According to ML-r²SCAN+U, Rb2KU2O7 [Cmcm] (remark: without LO-TO splitting) has a highest Γ-point phonon frequency of 749 cm-1.

According to ML-r²SCAN+rVV10, amorphous Fe54B46 oxide (remark: a learned potential made the glass) has a formation energy of -2.30 eV per atom.

At the ML-HSE06 hybrid DFT level, Li5Ca6I3Br8Cl3F11 [P1] shows an estimated E_gap of 2.22 eV.

According to ML-r²SCAN+rVV10 with HSE06 band edges, cubic LaPd3 (111)/hexagonal molybdenum disulfide (0001) (remark: this method failed a lab check) has an Ec − EF at the interface of 0.46 eV.

At the ML-r²SCAN with HSE06's shift level, amorphous indium-silicon-sulfur (15 at.% In, 4 at.% Si and 81 at.% S) (remark: a learned potential made the glass; this method failed a lab check) shows an estimated E_Tauc of 2.03 eV.

According to ML-r²SCAN with HSE06 band edges, Mo vacancy in Hf7Cu3SiMoO22 [I-4c2] (in the growth that favours it most) (remark: further charges may be stable) has a formation energy with the Fermi level at midgap of 6.00 eV.

At the ML-r2SCAN meta-GGA level, LiTm2Ga5SnSe4S9 [I-42m] (temp. 300 K) shows an isotopically pure lattice thermal conductivity of 2.19 W/(m·K).

At the ML-r²SCAN+rVV10 level, Ba2CaAl2P4 [C2/m] (at 300 K) shows an isotopically pure lattice thermal conductivity of 3.9 W/(m·K).

According to ML-HSE06 hybrid DFT, V_O in ordered Zr0.5Ti0.5O2 [P2/c] (remark: further charges may be stable) has a donor level (0/+1) above Ev of 4.06 eV.

According to ML-r2SCAN meta-GGA, the (21-30) surface plane of calcium cadmium germanide (CaCdGe) [P-62m] has a specific surface energy of 0.96 J/m2.

According to ML-r2SCAN meta-GGA, Hf2Co4Sb4P [R-3m] has a bulk modulus K of 131 GPa.

At the ML-HSE06 hybrid DFT level, Br on Se's site in Na2Se [Fm-3m] (remark: further charges may be stable) shows an acceptor level (−1/0) above Ev of 3.40 eV.

At the ML-r²SCAN+rVV10 level, P63/mmc PtSb(10-11) on Pm-3m BaSnO3(100) (remark: this method failed a lab check) shows a work of separation per unit area of 1.40 J/m2.

According to ML-r2SCAN meta-GGA, potassium scandium sulfide (KScS2) [P-3m1] has a static k value of 12.9.

At the ML-HSE06 hybrid DFT level, aluminum rhodium fluoride (AlRhF6) [R-3] shows an estimated E_gap of 4.31 eV.

According to ML-r2SCAN meta-GGA, the (11-20) surface plane of BaSnF6 (barium hexafluorostannate) [R-3] (from the bulk band edges) has a valence band maximum below the vacuum level of 10.05 eV.